Machine-learning estimates, not calculations

Q: What does ML-estimated r2SCAN+rVV10 give for CoSn$_{2}$ (101) on top of VH$_{2}$ (111)?
A: The work of separation is 1.4 J/m².

Task: estimate the ML-estimated r2SCAN+rVV10 result for P63/mmc Mg(0001) on R-3m RbLuS2(0001) (remark: this method failed a lab check: work of separation).
Answer: work of separation 0.2 J/m²

Task: estimate the ML-estimated r2SCAN+rVV10 result for cubic CdS (100) on top of CaHBr (001).
Answer: work of separation 0.2 J/m²

Task: estimate the ML-estimated r2SCAN+rVV10 result for SrNb$_{4}$O$_{6}$ (001) on top of NbGe$_{2}$ (10$\bar{1}$0).
Answer: work of separation 1.6 J/m²

Task: estimate the ML-estimated r2SCAN+rVV10 result for rhombohedral MoB2-type MoB$_{2}$ (01$\bar{1}$2) with a Pd (111) overlayer (remark: this method has passed no lab check, and failed one on pairs that react).
Answer: work of separation 3.9 J/m²

Task: estimate the ML-estimated r2SCAN+rVV10 result for Cu$_{3}$Au (100) on top of K$_{2}$MgH$_{4}$ (001) (remark: this method failed a lab check: work of separation).
Answer: work of separation 0.7 J/m²

Q: What does ML-estimated r2SCAN+rVV10 give for rock salt-type ZrC (001) with a Be (0001) overlayer (remark: this method has passed no lab check, and failed one on pairs that react)?
A: The work of separation is 2.3 J/m².

Task: estimate the ML-estimated r2SCAN+rVV10 result for Pm-3m TiRu(110) on P213 RuSi(110) (remark: this method failed a lab check: work of separation).
Answer: work of separation 4.5 J/m²

Task: estimate the ML-estimated r2SCAN+rVV10 result for fluorite-type CeO$_{2}$ (111) with a Ru (0001) overlayer (remark: this method failed a lab check: a work of adhesion's change between two substrates).
Answer: work of separation 1.8 J/m²

Task: estimate the ML-estimated r2SCAN+rVV10 result for Cs$_{2}$PtC$_{2}$ (11$\bar{2}$0) on top of BiGaO$_{3}$ (010).
Answer: work of separation 0.8 J/m²

Task: estimate the ML-estimated r2SCAN+rVV10 result for PrPt$_{2}$ (100) on top of Mo$_{2}$GaC (0001).
Answer: work of separation 3.8 J/m²

Task: estimate the ML-estimated r2SCAN+rVV10 result for Gd$_{3}$NbO$_{7}$ (010) on top of HfO$_{2}$ (010) [Pbca].
Answer: work of separation 2.2 J/m²

Task: estimate the ML-estimated r2SCAN+rVV10 result for Ir$_{3}$Si$_{4}$ (100) on top of MgSiAs$_{2}$ (100) (remark: this method failed a lab check: work of separation).
Answer: work of separation 2.3 J/m²

Q: What does ML-estimated r2SCAN+rVV10 give for Ti(0001) on VN(001) (rock salt structure) (remark: this method has passed no lab check, and failed one on pairs that react)?
A: The work of separation is 3.9 J/m².

Task: estimate the ML-estimated r2SCAN+rVV10 result for RbTbSe$_{2}$ (10$\bar{1}$1) on top of FeP$_{2}$ (010).
Answer: work of separation 0.3 J/m²

Task: estimate the ML-estimated r2SCAN+rVV10 result for ZrMo$_{2}$ (100) on top of YSb (100).
Answer: work of separation 2.2 J/m²